Predictions of a model fitted to DFT for materials that may not exist:

K2ThWO4(AsO4) in Ibca | ML-DFT (r2SCAN) | energy difference between the first and second conduction bands 0.02 eV